formula; space group; functional; result
NaCaGeO4H; P2_1; ML-r²SCAN; highest longitudinal piezoelectric constant e 0.10 C/m2
In0.125Ga0.875As/AlAs0.25P0.75 on GaAs(001); -; ML-HSE06 with spin–orbit coupling; estimated E_g(In0.125Ga0.875As) 1.09 eV
Al2FePtO8; P2/m; ML-r2SCAN+U; gravimetric heat capacity at constant volume (298 K) 0.475 J/g·K
Fe4C3; R-3m; ML-r²SCAN; F_vib(298 K) 47 meV atom⁻¹
Ca5CO12P2; P2_12_12_1; ML-r²SCAN; n-type DOS effective mass 0.61 m0
LiTeSb; F-43m; ML-r²SCAN; position of the reflectivity dip 451 nm
In3Cu2Ba3; Cmcm; ML-r²SCAN; absorptive part of the interband relative permittivity at 0.5 eV 58
Ba2NiPt3As4; P-4m2; ML-r²SCAN; resistivity–mean free path product (ρλ) 16.6 ×10⁻¹⁶ Ω m²
Cu10Si6P; P-31m; ML-r²SCAN; degree of spin polarisation at the Fermi energy 1 %
Ga3CuY2; P-6m2; ML-r²SCAN; unscreened Drude plasma energy 4.48 eV
ordered Zr0.5Ti1.5MoC; P-6m2; ML-r²SCAN; elastic tensor component C12 140 GPa
ZnScRbTe3; Cmcm; ML-r2SCAN+rVV10; minimal lattice thermal conductivity (k_min) 0.367 W m-1 K-1